Estimates, from a fitted model

# ML-estimated thermal conductivity λ [W m⁻¹ K⁻¹]; ML-estimated linear thermal expansion coefficient [10⁻⁶/K]; ML-estimated formation enthalpy [eV atom⁻¹]
SAl 11.6 12.0 -1.22
Pr0.2Y0.8O0.94 16.1 12.0 -3.13
Sr2SnS2Se2 1.01 13.6 -1.57
Zr1.07Sc0.05Ir0.98Sb0.9 6.6 6.9 -1.02
Rb2Ca3AsBr5 0.98 26.8 -2.02
CaCr2NiCO7 2.90 10.7 -2.19
HfCd3S2Br6 0.60 21.1 -1.22
TaI2 (space group Fddd) 1.97 20.5 -0.47
FeTa2.7Nb0.3S6 3.05 11.5 -1.14
Cu3NbS3.83Se0.17 3.56 11.5 -0.71
Pr2Ga2MoO9 1.63 7.8 -2.77
CaP 3.99 14.3 -1.23
Li2LaF5 2.76 21.0 -3.82
Zr3Fe3Sb4 4.26 12.4 -0.55
Nb2CoS6 6.9 13.2 -0.94
BaMg5Sb4 2.23 16.9 -0.68
Sc0.91Nd1.09Si2O7 3.01 4.5 -3.55
KYMo2O8 3.06 14.3 -2.54
K5ScO4 (space group Pbca) 1.98 23.8 -2.05
ZnS0.38Te0.62 4.31 8.3 -0.75
CaAs2Si (space group Pna2_1) 4.56 10.4 -0.69
SrSbNi 18.8 16.2 -0.73
Li2Co12P7 3.67 12.4 -0.60
ZrCu2WSe6 1.65 10.6 -0.69
TaBiTe4 1.67 13.4 -0.26
KGaTe2 1.27 27.5 -0.82
Ce3MnGaS7 1.32 11.0 -1.92
Eu2Si2O7 4.99 5.9 -3.37
Ru0.95Mn0.05O2 22.1 6.1 -1.12
LuSeCl 3.69 13.4 -2.25
NiSb3 21.3 11.8 -0.17
C0.8Si0.2 402 2.0 -0.03